Task: estimate the ML model of a learned potential result for amorphous As65Al31Ti4 oxide.
Answer: density 3.29 g/cc

Q: What does an ML model of a learned potential give for non-crystalline Se77Si17Ga6?
A: The density is 3.64 g/cc.

Q: What does an ML model of a learned potential give for amorphous As88Mg12 oxide?
A: The density is 3.48 g/cc.

Task: estimate the ML model of a learned potential result for non-crystalline Ta2O5/La2O3-doped TeO2 (12.1 mol% Ta2O5 and 2.9 mol% La2O3).
Answer: density 5.22 g/cc

Q: What does an ML model of a learned potential give for non-crystalline Sc2O3-SiO2-SrO (27.4 mol% Sc2O3 and 25.5 mol% SrO, balance SiO2)?
A: The density is 3.45 g/cc.

Q: What does an ML model of a learned potential give for non-crystalline S61Se18As12Ge9?
A: The density is 2.80 g/cc.

Task: estimate the ML model of a learned potential result for non-crystalline Te64Ge18Si10Se8.
Answer: density 4.88 g/cc

Task: estimate the ML model of a learned potential result for non-crystalline As27Se27Ga21Ge20Te5.
Answer: density 4.81 g/cc

Task: estimate the ML model of a learned potential result for non-crystalline Ge0.6S0.4.
Answer: density 3.85 g/cc

Task: estimate the ML model of a learned potential result for non-crystalline Si0.37Y0.35Ta0.28O1.36N0.41.
Answer: density 5.31 g/cc

Task: estimate the ML model of a learned potential result for amorphous Sb66Ta30Y4 oxynitride with 17% N.
Answer: density 5.79 g/cc

Q: What does an ML model of a learned potential give for non-crystalline Ga45As29Se26?
A: The density is 4.72 g/cc.

Task: estimate the ML model of a learned potential result for amorphous Te48Sb17Se35.
Answer: density 5.48 g/cc

Q: What does an ML model of a learned potential give for non-crystalline Al2O3-Y2O3-TiO2-Ga2O3 (21.4 mol% TiO2, 17.9 mol% Y2O3 and 4.5 mol% Ga2O3, balance Al2O3)?
A: The density is 3.69 g/cc.

Task: estimate the ML model of a learned potential result for non-crystalline Al0.56Si0.39Y0.05O1.21N0.32.
Answer: density 2.92 g/cc

Q: What does an ML model of a learned potential give for amorphous Sb91Ti9 oxide?
A: The density is 4.37 g/cc.

Q: What does an ML model of a learned potential give for amorphous Si65Sr18Ti17 oxide?
A: The density is 2.86 g/cc.

Task: estimate the ML model of a learned potential result for amorphous Al54Si37La9 oxide.
Answer: density 2.99 g/cc

Q: What does an ML model of a learned potential give for amorphous SiMgTiOxNy (Si:Mg:Ti = 87:7:6, O:N = 91:9)?
A: The density is 2.35 g/cc.

Q: What does an ML model of a learned potential give for amorphous Si83Ta17 oxide?
A: The density is 3.02 g/cc.

Task: estimate the ML model of a learned potential result for non-crystalline Al2O3-SiO2-TiO2-SrO (23.7 mol% SiO2, 20.7 mol% TiO2 and 7.4 mol% SrO, balance Al2O3).
Answer: density 3.02 g/cc

Q: What does an ML model of a learned potential give for amorphous Sb18Si5Te62Se15?
A: The density is 5.52 g/cc.

Q: What does an ML model of a learned potential give for non-crystalline MgO/Sc2O3-doped Al2O3 (16.5 mol% MgO and 7.3 mol% Sc2O3)?
A: The density is 3.00 g/cc.

Task: estimate the ML model of a learned potential result for amorphous Si15Sb7Se78.
Answer: density 3.86 g/cc

Q: What does an ML model of a learned potential give for non-crystalline Te49Ge23As21Si7?
A: The density is 5.02 g/cc.

Task: estimate the ML model of a learned potential result for amorphous Si67Al27Sr6 oxynitride with 9% N.
Answer: density 2.57 g/cc

Task: estimate the ML model of a learned potential result for non-crystalline SiO2-Ta2O5-TiO2-Y2O3 (19.4 mol% Ta2O5, 11.2 mol% TiO2 and 5.6 mol% Y2O3, balance SiO2).
Answer: density 4.10 g/cc

Q: What does an ML model of a learned potential give for non-crystalline La0.49Si0.31Ti0.11Sc0.09O1.02N0.46?
A: The density is 4.97 g/cc.

Q: What does an ML model of a learned potential give for non-crystalline La2O3-Y2O3-SiO2 (26.5 mol% Y2O3 and 23 mol% SiO2, balance La2O3)?
A: The density is 5.42 g/cc.

Q: What does an ML model of a learned potential give for amorphous Ge24Si9S67?
A: The density is 2.16 g/cc.

Q: What does an ML model of a learned potential give for non-crystalline Si0.74Al0.15Sc0.11O1.05N0.54?
A: The density is 2.75 g/cc.

Q: What does an ML model of a learned potential give for non-crystalline As51S49?
A: The density is 3.25 g/cc.